Surrogate-model predictions for possibly hypothetical materials (not calculations)

[an ML model of a dielectric-dependent hybrid + spin-orbit coupling] KTa0.5Sb0.5O3/LaAl0.75Y0.25O3 interface on LSAT(001) (remark: this method failed a lab check): conduction band offset of the second layer with respect to the first layer = 1.22 eV
[ML-r²SCAN+rVV10] monolayer GaSe in contact with ZrSiTe: unrelaxed work of separation W_sep = 0.25 J/m²
[ML-DFT-r2SCAN] PbGa2S3 (space group P-3m1, no. 164): estimated band-gap energy = 0.41 eV
[ML-DFT-r2SCAN] Sr2LaAgF8 (space group P4/mmm, no. 123), temperature: 300: r2SCAN-BTE orientationally averaged lattice thermal conductivity at 300 K in the isotopically pure limit = 2.73 W/(m K)
[ML-DFT-PBEsol] K3CaMg2H9 (space group P-3m1, no. 164), (01-14) face: surface energy = 0.43 J/m²
[ML-DFT-r2SCAN] amorphous zinc gallium tungsten oxide (Ga/(Zn+Ga+W) = 0.21, W/(Zn+Ga+W) = 0.12) (remark: a learned potential made the glass): static dielectric constant ε_0 = 13.4
[ML-r²SCAN+rVV10] tetragonal TmOI(001) with a monoclinic BiS2(10-1) overlayer (remark: this method failed a lab check): work of separation per unit area = 0.25 J/m²
[ML-r²SCAN+rVV10 with HSE06 band edges] Fm-3m MgO(100) on Ia-3d Y3Al5O12(100): valence band offset of the film with respect to the substrate = 0.90 eV